{"compound": "Ge/Si0.25Ge0.6875Sn0.0625 on InP(001)", "method": "ML-HSE06 + SOC", "predicted band gap Eg of the first layer [eV]": 0.312}
{"compound": "Al0.4375Ga0.5625N/In0.0625Al0.9375N on In0.125Al0.875N(0001)", "method": "ML-HSE06 + SOC", "predicted band gap Eg of the first layer [eV]": 4.22}
{"compound": "InGaAs (75% In)/MgSSe (6.25% Se) heterojunction (substrate: ZnSe(001))", "method": "ML-HSE06 + SOC", "predicted band gap Eg of the first layer [eV]": 0.498}
{"compound": "Si0.78125Ge0.21875/Ge on AlP(001)", "method": "ML-HSE06 + SOC", "predicted band gap Eg of the first layer [eV]": 1.09}
{"compound": "ZnCdSe (12.5% Zn)/ZnSeTe (75% Te) heterojunction (substrate: MgS0.5625Se0.4375(001))", "method": "ML-HSE06 + SOC", "predicted band gap Eg of the first layer [eV]": 1.40}
{"compound": "GaAs0.25Sb0.75/Zn0.5Cd0.5Se0.6875Te0.3125 on GaAs(001)", "method": "ML-HSE06 + SOC", "predicted band gap Eg of the first layer [eV]": 0.63}
{"compound": "InGaAs (31.25% In)/InAlP (31.25% In) heterojunction (substrate: InAs(001))", "method": "ML-HSE06 + SOC", "predicted band gap Eg of the first layer [eV]": 0.261}
{"compound": "InGaP (75% In)/In0.5625Al0.4375As0.375Sb0.625 heterojunction (substrate: InAs(001))", "method": "ML-HSE06 + SOC", "predicted band gap Eg of the first layer [eV]": 0.79}
{"compound": "InGaAs (50% In)/AlGaAs (62.5% Al) heterojunction (substrate: GaP(001))", "method": "ML-HSE06 + SOC", "predicted band gap Eg of the first layer [eV]": 0.75}
{"compound": "AlGaP (18.75% Al)/AlP heterojunction (substrate: InP(001))", "method": "ML-HSE06 + SOC", "predicted band gap Eg of the first layer [eV]": 0.89}
{"compound": "GaAs0.5Sb0.5/In0.0625Al0.75Ga0.1875As on GaAs(001)", "method": "ML-HSE06 + SOC", "predicted band gap Eg of the first layer [eV]": 0.85}
{"compound": "Si0.875Ge0.0625Sn0.0625/SnGe (43.75% Ge) heterojunction (substrate: Si0.75Ge0.25(001))", "method": "ML-HSE06 + SOC", "predicted band gap Eg of the first layer [eV]": 0.90}
{"compound": "Ge/In0.5625Al0.4375P on GaAs(001)", "method": "ML-HSE06 + SOC", "predicted band gap Eg of the first layer [eV]": 0.72}
{"compound": "InAs0.0625P0.9375/In0.25Al0.1875Ga0.5625As0.6875Sb0.3125 on InP(001)", "method": "ML-HSE06 + SOC", "predicted band gap Eg of the first layer [eV]": 1.31}
{"compound": "MgSeTe (87.5% Te)/ZnSeTe (87.5% Te) heterojunction (substrate: CdTe(001))", "method": "ML-HSE06 + SOC", "predicted band gap Eg of the first layer [eV]": 2.77}
{"compound": "InAs0.9375Sb0.0625/In0.25Al0.75As0.4375Sb0.5625 on InP(001)", "method": "ML-HSE06 + SOC", "predicted band gap Eg of the first layer [eV]": 0.232}
{"compound": "GaAsSb (62.5% Sb)/In0.8125Ga0.1875As0.625P0.375 heterojunction (substrate: AlAs0.71Sb0.29(110))", "method": "ML-HSE06 + SOC", "predicted band gap Eg of the first layer [eV]": 0.68}
{"compound": "MgSSe (81.25% Se)/CdSSe (12.5% Se) heterojunction (substrate: InAs0.5625P0.4375(001))", "method": "ML-HSE06 + SOC", "predicted band gap Eg of the first layer [eV]": 3.46}
{"compound": "InAlAs (56.25% In)/Al0.6875Ga0.3125As0.4375Sb0.5625 heterojunction (substrate: InP(001))", "method": "ML-HSE06 + SOC", "predicted band gap Eg of the first layer [eV]": 1.29}
{"compound": "InAsP (81.25% P)/InAsP (6.25% P) heterojunction (substrate: InP(001))", "method": "ML-HSE06 + SOC", "predicted band gap Eg of the first layer [eV]": 1.17}
{"compound": "In0.6875Ga0.3125As0.25P0.75/AlPSb (6.25% Sb) heterojunction (substrate: GaAs(001))", "method": "ML-HSE06 + SOC", "predicted band gap Eg of the first layer [eV]": 1.33}
{"compound": "In0.125Al0.625Ga0.25As0.5Sb0.5/In0.3125Al0.6875As on Hg0.0625Cd0.9375S(001)", "method": "ML-HSE06 + SOC", "predicted band gap Eg of the first layer [eV]": 1.48}
{"compound": "In0.125Al0.3125Ga0.5625As/GaAs heterojunction (substrate: GaAs0.9375Sb0.0625(110))", "method": "ML-HSE06 + SOC", "predicted band gap Eg of the first layer [eV]": 1.57}
{"compound": "In0.6875Al0.3125As0.8125P0.1875/In0.125Al0.3125Ga0.5625P heterojunction (substrate: In0.25Al0.75As(001))", "method": "ML-HSE06 + SOC", "predicted band gap Eg of the first layer [eV]": 1.22}
{"compound": "InAsSb (6.25% Sb)/GaAsSb (43.75% Sb) heterojunction (substrate: In0.375Al0.625As(001))", "method": "ML-HSE06 + SOC", "predicted band gap Eg of the first layer [eV]": 0.232}
{"compound": "In0.625Al0.375As0.875Sb0.125/In0.125Al0.75Ga0.125As0.0625P0.0625Sb0.875 on ZnTe(001)", "method": "ML-HSE06 + SOC", "predicted band gap Eg of the first layer [eV]": 0.76}
{"compound": "CdSe/CdSeTe (37.5% Te) heterojunction (substrate: InP(001))", "method": "ML-HSE06 + SOC", "predicted band gap Eg of the first layer [eV]": 1.31}
{"compound": "Zn0.75Mg0.25Se0.25Te0.75/CdSSe (56.25% Se) heterojunction (substrate: GaSb(110))", "method": "ML-HSE06 + SOC", "predicted band gap Eg of the first layer [eV]": 1.93}
{"compound": "InAs/Al0.8125Ga0.1875As0.0625Sb0.9375 heterojunction (substrate: GaSb(001))", "method": "ML-HSE06 + SOC", "predicted band gap Eg of the first layer [eV]": 0.258}
{"compound": "Si0.75Ge0.25/AlAs0.4375P0.5Sb0.0625 on Si(110)", "method": "ML-HSE06 + SOC", "predicted band gap Eg of the first layer [eV]": 0.94}
{"compound": "ZnSTe (81.25% Te)/CdS0.25Se0.6875Te0.0625 heterojunction (substrate: ZnTe(001))", "method": "ML-HSE06 + SOC", "predicted band gap Eg of the first layer [eV]": 1.71}
{"compound": "In0.875Al0.0625Ga0.0625Sb/InGaSb (93.75% In) heterojunction (substrate: In0.75Al0.25Sb(110))", "method": "ML-HSE06 + SOC", "predicted band gap Eg of the first layer [eV]": 0.153}